Estimates for ideal, clean interfaces

ML-predicted r²SCAN+rVV10 gives PdGa(100)/Ta2Te3(20-1) a separation work of 0.83 J m-2.
ML-predicted r²SCAN+rVV10 predicts that Cmcm HfGe2(001) on I4/mmm Gd2BiO2(001) has a separation work of 2.21 J m-2.
ML-predicted r²SCAN+rVV10 gives LiI(110)/TiO2(112) [I4_1/amd] a separation work of 0.44 J m-2.
ML-predicted r²SCAN+rVV10 predicts that ScGe(010)/CuTe(001) has a separation work of 1.02 J m-2.
ML-predicted r²SCAN+rVV10 gives Ibam Ti6Ge5(010) on I4/mmm HfH2(101) a separation work of 2.58 J m-2.
ML-predicted r²SCAN+rVV10 gives BaPdS2(110)/MoO3(100) a separation work of 0.58 J m-2.
ML-predicted r²SCAN+rVV10 predicts that Mo5Si3(101)/NiAs(10-10) has a separation work of 3.03 J m-2.
ML-predicted r²SCAN+rVV10 gives NiGe(101)/MgAl2Se4(0001) (remark: this method failed a lab check: work of separation) a separation work of 0.29 J m-2.